Crystal; Method; Remark; Result
film of a-P0.7Nd0.3O1.6N0.4 on GaN; ML-r2SCAN with hybrid band edges; "a learned potential made the glass; this method failed a lab check; 4f levels left out"; CBO (P0.7Nd0.3O1.6N0.4 relative to GaN) 3.63 eV
film of a-Ge0.8Al0.2O0.76N0.76 on GaN; ML-r2SCAN with hybrid band edges; "a learned potential made the glass; this method failed a lab check"; CBO (Ge0.8Al0.2O0.76N0.76 relative to GaN) 0.83 eV
film of a-Y0.9Ti0.1O1.55 on InAs; ML-r2SCAN with hybrid band edges; "a learned potential made the glass; this method failed a lab check"; CBO (Y0.9Ti0.1O1.55 relative to InAs) 3.20 eV
film of a-P0.8Zr0.2O2.4 on 1L WSe2; ML-r2SCAN with hybrid band edges; "a learned potential made the glass; this method failed a lab check"; CBO (P0.8Zr0.2O2.4 relative to WSe2) 1.61 eV